tetragonal ScMg₄Si₅ in P4/mmm, no. 123 was studied in ML-DFT (r2SCAN), where its absorptance averaged over the solar spectrum in the opaque limit equals 30 %.

Within ML-DFT (r2SCAN), orthorhombic YLa₅Cu₆ in Cmmm, no. 65 is found to have an absorptance averaged over the solar spectrum in the opaque limit of 41 %.

rhombohedral PtMo in R3̄m, no. 166 was studied in ML-DFT (r2SCAN), where its absorptance averaged over the solar spectrum in the opaque limit equals 30 %.

Within ML-DFT (r2SCAN), MoAl3Cu2 in P4/mmm is found to have an absorptance averaged over the solar spectrum in the opaque limit of 42 %.

Within ML-DFT (r2SCAN), trigonal HfTiWC₂ in P312, no. 149 is found to have an absorptance averaged over the solar spectrum in the opaque limit of 46 %.

Within ML-DFT (r2SCAN), orthorhombic Sr₂Bi₂Sn in Immm, no. 71 is found to have an absorptance averaged over the solar spectrum in the opaque limit of 46 %.

tetragonal Pd₄Be₃P in P4/mmm, no. 123 was studied in ML-DFT (r2SCAN), where its absorptance averaged over the solar spectrum in the opaque limit equals 39 %.

cubic SrCa₃Rh in Pm3̄m, no. 221 was studied in ML-DFT (r2SCAN), where its absorptance averaged over the solar spectrum in the opaque limit equals 42 %.

rhombohedral InCrN₂ in R3m, no. 160 was studied in ML-DFT (r2SCAN), where its absorptance averaged over the solar spectrum in the opaque limit equals 62 %.

YAgSn in P63mc was studied in ML-DFT (r2SCAN), where its absorptance averaged over the solar spectrum in the opaque limit equals 49 %.

Within ML-DFT (r2SCAN), tetragonal Ru₂WSi in I4/mmm, no. 139 is found to have an absorptance averaged over the solar spectrum in the opaque limit of 44 %.

orthorhombic Ho₈In₃AgPt₈ in Pmm2, no. 25 was studied in ML-DFT (r2SCAN), where its absorptance averaged over the solar spectrum in the opaque limit equals 43 %.